- Na₂CeYSe₄ (space group P2/m, monoclinic): ML-HSE06+D3 predicted VBM–CBM gap 2.63 eV
- RbYZn₂F₈ (space group C2/m, monoclinic): ML-HSE predicted VBM–CBM gap 6.92 eV
- Sr₁₈Bi₄Sb₂Pd₂Pt (space group P6̄2m, hexagonal): ML-HSE predicted VBM–CBM gap 0.00 eV
- Sr₃Al₂Mo₃O₆N₆ (space group Ia3̄, cubic): ML-HSE predicted VBM–CBM gap 3.44 eV
- K5In4F17 (space group Pccm): ML-HSE predicted VBM–CBM gap 6.51 eV
- Np₅Cu₂Cl₁₆ (space group P2₁/m, monoclinic): ML-HSE predicted VBM–CBM gap 0.35 eV
- CsMnAsO₄ (space group Pnc2, orthorhombic): ML-HSE predicted VBM–CBM gap 4.08 eV
- (NO)(PF₆) (space group P2₁, monoclinic): ML-HSE predicted VBM–CBM gap 4.69 eV
- Y₄SnGeTe₈ (space group P1̄, triclinic): ML-HSE predicted VBM–CBM gap 1.24 eV
- K₃Si₂NH₃OF₁₅ (space group P1, triclinic): ML-GW (G0W0@r2SCAN) predicted VBM–CBM gap 8.32 eV
- Sc₂CaS₄ (space group C2/m, monoclinic): ML-HSE predicted VBM–CBM gap 2.36 eV
- MgAlSnN₃ (space group Cc, monoclinic): ML-DD-r2SCANH predicted VBM–CBM gap 3.68 eV
- InZr₅Ir₈ (space group C2/m, monoclinic): ML-HSE predicted VBM–CBM gap 0.00 eV
- SrTi2PO7 (space group C2): ML-HSE predicted VBM–CBM gap 1.96 eV
- RbAg3HfSe4 (space group P-43m): ML-G0W0 with spin-orbit coupling predicted VBM–CBM gap 2.49 eV
- Li6W2TiN6 (space group P-31m): ML-HSE predicted VBM–CBM gap 0.15 eV
- Ag2InSe3 (space group Cc): ML-HSE predicted VBM–CBM gap 0.00 eV
- Cd₂Zn₃S₅ (space group R3m, rhombohedral): ML-G0W0 with spin-orbit coupling predicted VBM–CBM gap 2.71 eV
- Mg₄BeZnO₆ (space group Cmc2₁, orthorhombic): ML-G0W0 with spin-orbit coupling predicted VBM–CBM gap 6.18 eV
- LaAsTe (space group Pnma, orthorhombic): ML-HSE predicted VBM–CBM gap 0.41 eV
- Li3LaSb2 (space group R3c): ML-HSE predicted VBM–CBM gap 0.65 eV
- LiAgMnI₄ (space group I4̄, tetragonal): ML-HSE predicted VBM–CBM gap 3.88 eV
- MgLa2Te4 (space group Pnma): ML-DD-RSH-CAM with spin-orbit coupling predicted VBM–CBM gap 2.18 eV
- K₂Zn₁₅Po₂Ru₇ (space group Pa3̄, cubic): ML-G0W0 with spin-orbit coupling predicted VBM–CBM gap 0.34 eV
- Cd₂Cu₄Si₂AgAs₂P₈ (space group Pc, monoclinic): ML-DD-r2SCANH with spin-orbit coupling predicted VBM–CBM gap 0.99 eV
- Nd₂ONBr (space group I4̄m2, tetragonal): ML-HSE (remark: 4f levels left out) predicted VBM–CBM gap 2.62 eV
- Ac₆Cd₄Te₆SeS₆ (space group P2₁, monoclinic): ML-HSE predicted VBM–CBM gap 2.25 eV
- Fr2PtS2 (space group Immm): ML-HSE predicted VBM–CBM gap 2.27 eV
- C₁₁H₁₁FN₂OS (space group P1̄, triclinic): ML-HSE predicted VBM–CBM gap 3.88 eV
- Cu₂Cd₂Zn₂GeSe₇ (space group Imm2, orthorhombic): ML-DD-r2SCANH with spin-orbit coupling predicted VBM–CBM gap 0.77 eV
- SrBe₂AsP (space group I4mm, tetragonal): ML-G0W0 with spin-orbit coupling predicted VBM–CBM gap 1.41 eV
- CuHg2AlTe4 (space group I-42m): ML-HSE predicted VBM–CBM gap 0.97 eV